The following values are all machine-learning estimates of the named functional's results, rather than calculations or measurements. Some random noise has been added.

With estimated DFT (r2SCAN), the dopant segregation energy for interstitial Li at the interface of Si (111) with an overlayer of VGe₂ (remark: an idealized interface) is about -1.0 eV.
Using estimated r2SCAN+rVV10, we find that the impurity-modified work of separation for the Sb (0001)/Sr-ended SrMoO₃ (001) interface after the addition of 2.4e14 atoms/cm² of H (remark: this method has passed no lab check, and failed one on pairs that react) is about 0.9 J/m².
Note that the estimated hybrid DFT (HSE06) association energy (neutral defects, energy released on pairing) for the Si(Ge)-Ti(Ge) associate in diamond-cubic Ge is about 0.3 eV.
Within the estimated DFT (r2SCAN) approximation, the segregation energy (negative when the best interface site is more stable than a site inside the semiconductor) for a substitutional N atom at the plane of contact between NbN (rock salt) and Ge (001) (remark: an idealized interface) takes the value -1.7 eV.
For Be at a site normally held by Si in the interfacial region of Zr₀.₉Y₀.₁O₁.₉₅/Si (001) (remark: an idealized interface; a learned potential made the glass), estimated DFT (r2SCAN) gives the segregation energy (best interface site versus semiconductor bulk, negative values favour pile-up) as about -1.1 eV.
Evaluating the solute segregation energy (energy with the dopant at its preferred interface site less that with it in the semiconductor) for an interface between VGe₂ and Si (110) containing Zn on a host lattice site (remark: an idealized interface) with estimated DFT (r2SCAN) gives about -1.69 eV.
If you need the relaxed adhesion energy (work per area to split the interface, minimized over which surface keeps the impurity) for a film of Sc (0001) on B-ended ZrB₂ (0001) with F at 8.2 atoms per nm² at the interface (remark: this method has passed no lab check, and failed one on pairs that react), estimated r2SCAN+rVV10 gives about 6.1 J/m².
Checked the estimated hybrid DFT (HSE06) complex binding energy (positive means attraction) for neutral pair from neutral constituents for the Sc-F pair (Scᵢ–Fᵢ) in hexagonal boron nitride and got about 4.79 eV.
[estimated DFT (r2SCAN)] The interfacial work of separation (both surfaces relaxed, impurity retained by the one that binds it more strongly) for a layer of TiN (001) on a substrate of MgTiO₃ (101̄4) with 5.3e14 atoms/cm² of H sandwiched between them (remark: not checked against measurements) is 0.4 J/m².
The value we adopt for the estimated hybrid DFT (HSE06) pair stabilization energy (energy saved by combining two neutral defects into a neutral complex) of the first-neighbour pair formed by a single F atom replacing S and one Te atom in place of a host S atom in MoS₂ monolayer is 0.35 eV.
Entry for an overlayer of Al (001) on β-gallia-type Ga₂O₃ (010) with P at a coverage of 0.67 ML at the buried interface (remark: not checked against measurements): estimated DFT (r2SCAN) interfacial work of separation (both surfaces relaxed, impurity retained by the one that binds it more strongly) = 1.33 J/m².
